Surrogate-model predictions

Within ML-r2SCAN+rVV10, Ag2O (100) (Pn-3m) covered by BaZrO3 (100) (Pm-3m) is found to have a W_sep of 1.78 J m-2.
Within ML-r2SCAN+rVV10, Hf2N2S (01-11) (P-3m1) covered by ThO2 (111) (Fm-3m) is found to have a W_sep of 1.15 J m-2.
Within ML-r2SCAN+rVV10, ZrTe3 (001) (P21/m) covered by Lu (10-10) (P63/mmc) is found to have a W_sep of 2.2 J m-2.
Within ML-r2SCAN+rVV10, ZrO2 (111) (Fm-3m) covered by K3P (0001) (P63/mmc) is found to have a W_sep of 0.45 J m-2.
Pnma Ir3Si4(100) on P21/c MoO2(100) was studied in ML-r2SCAN+rVV10, where its W_sep equals 2.13 J m-2.
Within ML-r2SCAN+rVV10, ZnPtF6 (01-12) (R-3) covered by W5Si3 (101) (I4/mcm) (remark: this method failed a lab check: work of separation) is found to have a W_sep of 3.74 J m-2.
Within ML-r2SCAN+rVV10, Zn2SnO4 (001) (Imma) [spinel (100)] covered by PbSe (110) (Fm-3m) is found to have a W_sep of 1.15 J m-2.
AgBr (111) (Fm-3m) covered by Au (100) (Fm-3m) was studied in ML-r2SCAN+rVV10 (remark: this method failed a lab check: work of separation), where its W_sep equals 1.09 J m-2.
InAs (110) (F-43m) covered by NdPt2 (110) (Fd-3m) was studied in ML-r2SCAN+rVV10 (remark: this method failed a lab check: work of separation), where its W_sep equals 1.78 J m-2.
Within ML-r2SCAN+rVV10, ScGe2 (010) (Cmcm) covered by LaGa2 (0001) (P6/mmm) is found to have a W_sep of 2.79 J m-2.
Within ML-r2SCAN+rVV10, LiH (100) (Fm-3m) covered by Bi12SiO20 (100) (I23) is found to have a W_sep of 0.79 J m-2.
Within ML-r2SCAN+rVV10, BaF2 (110) (Fm-3m) covered by Cu3VS4 (110) (P-43m) is found to have a W_sep of 0.63 J m-2.